Estimates for ideal, clean interfaces

We ran ML-predicted r²SCAN+rVV10 on the LaAsTe (101) [Pnma]/ZnGa2O4 (100) [Fd-3m] interface and found that its separation work is 1.34 J/m2.